Task: estimate the ML-r2SCAN meta-GGA result for the (011) facet of Sr$_2$SnO$_4$ (distrontium stannate) [P2$_1$/c] (from the bulk band edges).
Answer: ionization potential 5.58 eV